- PtS (P42/m), interstitial H: ML-DD-RSH-CAM (remark: further charges may be stable) trap level E_t − E_v (0/+) 1.2 eV
- AgNiSbS3 (P212121), manganese-for-antimony substitution (Mn_Sb): ML-hybrid DFT (HSE06) (remark: further charges may be stable) trap level E_t − E_v (0/+) 0.1 eV